Estimates, from a fitted model

For each compound: ML-estimated thermal conductivity k [W/(m K)]; ML-estimated maximum zone-centre phonon frequency [cm^-1]
PdRuO3 is 12.6, 650
BaCa5S6 is 5.2, 290
KMnZr2F11 is 1.43, 660
Ni3Bi1.92La0.08Se2 is 9.9, 260
PbS2 is 1.46, 470
CaP2 is 2.90, 450
Rb4PbCl6 is 0.473, 190
HgAg4Si2S7 is 0.259, 580
Sc0.97Yb0.03BiO3 is 1.76, 680
Eu3Ge2As4 is 1.92, 250
Co3Ge is 25.4, 270
BeGeAs2 (I-42d) is 36.2, 560
CaCd2Sb1.9As0.1 is 1.63, 170
ordered SrSe0.8S0.2 is 5.1, 190
Rb3TlCu3Cl12 is 0.68, 350
Zr0.86Ti0.14CoSb is 11.3, 270
Ag3TiS3.15Se0.85 is 0.492, 420
Cs4TiCl2F14 is 0.59, 700
Cd0.39Fe0.61Te is 1.89, 220
MnGaAs2 is 7.6, 270
In2O2Te is 4.69, 510
Sr3(AsO4)2 (P2_1/c, No. 14) is 2.34, 880
Cu3NbS1.1Se2.9 is 2.63, 390
Rb3PbO3 is 0.89, 500
Sc0.98Yb0.02BO3 (R-3c) is 21.0, 1300
Nb2TeS6 is 2.71, 450
Cu3Cd0.03Sn0.97P7 is 3.02, 450
MgSnAs2 is 5.6, 300
Yb2CaS4 is 2.13, 320
SbSe2 is 1.35, 250
RbLu(WO4)2 (C2/c, No. 15) is 2.82, 930
KLaSi2O6 is 1.93, 1100